Estimates from a network trained on simulations (not simulated directly)

ML-r2SCAN with HSE06 band edges predicts that a La-on-Ca antisite defect in CaLaAgF$_{6}$ (#143) (at the allowed chemical potentials that minimize its formation energy) (remark: further charges may be stable) has a formation energy (E$_{F}$ = E$_{g}$/2) of 0.77 eV.
ML-r2SCAN with HSE06 band edges gives a Sn substitutional on N in ZnBeSi$_{2}$N$_{4}$ (#82) (at the allowed chemical potentials that minimize its formation energy) (remark: further charges may be stable) a formation energy (E$_{F}$ = E$_{g}$/2) of 7.19 eV.